Rough figures, taken from calculations and perturbed at random

## monoclinic HfO2 (P21/c), Mg on Hf's site next to S on O's site
approximate HSE06 results
remark: Mg_Hf–S_O(+4) may not be converged
binding energy for Mg(Hf) (q = 0) + S(O) (q = +4) ⇌ (Mg(Hf)–S(O)) (q = +4) (positive = bound): 3.89 eV

## Ge (Fd-3m, no. 227), interstitial Ag (Ag(i)) diffusion, diamond-cubic, charge state +1
approximate r2SCAN results
migration barrier for 3D diffusion: 0.19 eV

## diamond cubic Si, pair made of S at a substitutional site and S at a substitutional site
approximate HSE06 results
binding energy for S(Si) (q = +1) + S(Si) (q = +1) ⇌ (S(Si)–S(Si)) (q = +2) (positive = bound): 2.47 eV

## zincblende InP, pair made of Si incorporated on the In sublattice and a H interstitial defect
approximate HSE06 results
binding energy for Si(In) (q = +1) + H(i) (q = -1) ⇌ (Si(In)–H(i)) (q = 0) (positive = bound): 1.23 eV

## 4H-SiC (P63mc), Al on Si's site next to a vacancy of Si
approximate HSE06 results
remark: Al_Si–v_Si(0) can rearrange into a lower defect; Al_Si–v_Si can rearrange into a lower defect; v_Si can rearrange into a lower defect
binding energy for Fermi energy at the valence band edge (positive = bound): 0 eV

## SnO2 (P42/mnm, no. 136), interstitial Cr (Cr(i)) diffusion, rutile, charge state +3, unpaired electrons: 3
approximate HSE06 results
remark: By the program's test, r2SCAN's top is a crossing of two electronic states, and not a smooth saddle
energy barrier for migration along [0 0 1]: 1.52 eV

## monoclinic Ga2O3, pair made of Cl incorporated on the O sublattice and Cl incorporated on the O sublattice
approximate HSE06 results
binding energy for neutral defects (positive = bound): -0.88 eV

## fluorite CaF2, pair made of La incorporated on the Ca sublattice and Na incorporated on the Ca sublattice
approximate HSE06 results
remark: the host may rearrange around La_Ca–Na_Ca(-2); the host may rearrange around La_Ca(-1)
binding energy for La(Ca) (q = -1) + Na(Ca) (q = -1) ⇌ (La(Ca)–Na(Ca)) (q = -2) (positive = bound): -0.39 eV